* Sc2InTeAuS4 in Fdd2, #43, Sc–Te antisite pair, charge: 0: ML-r²SCAN+rVV10 energy to exchange two nearby atoms 3.0 eV
* AgHg2InTe4 in I-42m, #121, Ag–Hg antisite pair, charge: 0: ML-r²SCAN+rVV10 energy to exchange two nearby atoms 0.1 eV
* K11Co13O24 in P1, #1, Co–K antisite pair, charge: 0: ML-DFT-r2SCAN energy to exchange two nearby atoms 2.0 eV
* ZrO(CO3) in Pbcm, #57, Zr–C antisite pair, charge: 0: ML-DFT-r2SCAN energy to exchange two nearby atoms 4.4 eV
* BaMgPdSn2 in P4/nmm, #129, Pd–Sn antisite pair, charge: 0: ML-DFT-r2SCAN energy to exchange two nearby atoms 0.8 eV
* Ca2CuIn in P6_3/m, #176, Ca–In antisite pair, charge: 0: ML-DFT-r2SCAN energy to exchange two nearby atoms 1.3 eV
* NiZnSn in F-43m, Sn and Zn on each other's sites, charge: 0: ML-DFT-r2SCAN energy to exchange two nearby atoms 0.6 eV
* MgPt2 in I4/mmm, #139, Pt–Mg antisite pair, charge: 0: ML-DFT-r2SCAN energy to exchange two nearby atoms 1.8 eV